Estimates for ideal, clean interfaces

ML-r2SCAN+rVV10 run on BaZrO3 (110) [Pm-3m] on a NdScO3 (001) [Pnma] substrate finished: work per unit area to separate the interface into two free surfaces = 3.01 J/m2
ML-r2SCAN+rVV10 run on Fd-3m Bi2Ru2O7(111) on R-3m RbTbSe2(0001) (remark: this method failed a lab check: work of separation) finished: work per unit area to separate the interface into two free surfaces = 0.5 J/m2